- CoS<sub>2</sub> in I4/mcm, no. 140: ML-r2SCAN, from the Fermi surface directionally averaged Drude plasma energy 2.91 eV
- ordered RbLiSe<sub>0.5</sub>S<sub>0.5</sub> in R3, no. 146, niobium at the lithium position (Nb<sub>Li</sub>): ML-r2SCAN+rVV10 with HSE06 band edges (remark: further charges may be stable) ε(0/-) − E<sub>v</sub> 3.32 eV
- ordered Mg<sub>0.5</sub>Zn<sub>0.5</sub>SiN<sub>2</sub> in P2/c, no. 13: ML-r2SCAN meta-GGA E<sub>f</sub> -1.08 eV/atom
- Fe(110) on top of YF<sub>3</sub>(010): ML-r2SCAN+rVV10 with HSE06 band edges E<sub>c</sub> − E<sub>F</sub> at the interface 3.59 eV
- CsNiO<sub>2</sub> in C2/m, no. 12: ML-r2SCAN+U conduction-band effective mass 10.1 m0
- CaYb<sub>2</sub>HfO<sub>6</sub> in R3, no. 146: ML-r2SCAN meta-GGA high-frequency dielectric constant ε<sub>∞</sub> 4.06
- Bi3ZrO in Pm-3m, (110) surface: ML-r2SCAN+rVV10 WF 3.97 eV
- HfGe/BeTe(110) contact: ML-r2SCAN with HSE06 band edges (remark: this method failed a lab check) E<sub>c</sub> − E<sub>F</sub> at the interface 1.51 eV